Estimates, from a fitted model

# ML-estimated incompressibility [GPa]
Ba2MgGe2O6.72Te0.28: 80
GeC1.017Cu0.0135Al0.0015: 180
CsC3: 22
Ba2YB2IO6: 60
CeC [Fm-3m]: 90
Nb4AlTe8 [Pbam]: 59
NdVAsO [P4/nmm]: 100
Ir4B4.98Si0.02: 290
Ag2IrO3 [C2/m]: 130
TeSO4: 36
Li16Eu2Ir2O15: 90
Ru2Rh: 290
TiSiO4: 170
La19Al3Rh4: 41
SrGeAs2: 47
AlTiSiV: 140
La3Ga3B2Pb2O14: 110
Ca1.01Sn1.01Fe0.0095Al0.0005Ge0.98O5: 120
Ca2CrReO6 [Fm-3m]: 180
Gd2Ti2Cr4O13: 190
FeGe6Pb8O21: 64
CsCr5Se8: 53
Ga0.8Ge0.2Se: 40
Ba2Ca0.01Y0.99Cu3O6.85: 110
MnGaRh: 140
Fe4Ba3As6O24: 63
As4FH4NO6: 26
CsScSe3O8: 27
H4SBr2O4: 13
Na0.4Li1.6S: 38
HfMoSi [Pnma]: 190
Ti0.86Al0.1V0.034Pd0.006: 110